Within ML-r2SCAN with HSE06's shift, Ti₂₂Si₁₁.₃O₆₆.₇ glass (remark: a learned potential made the glass; this method failed a lab check) is found to have an estimated Tauc gap of 4.30 eV. Within ML-r2SCAN with HSE06's shift, amorphous Sc56Ti44 oxynitride with 31% N (remark: a learned potential made the glass; this method failed a lab check) is found to have an estimated Tauc gap of 3.39 eV. Within ML-r2SCAN with HSE06's shift, Zr₁₈.₉Hf₁₇.₅O₄₅.₂N₁₈.₄ glass (remark: a learned potential made the glass; this method failed a lab check) is found to have an estimated Tauc gap of 3.47 eV. amorphous Si84Ge9Ti7 oxide was studied in ML-r2SCAN with HSE06's shift (remark: a learned potential made the glass; this method failed a lab check), where its estimated Tauc gap equals 5.32 eV.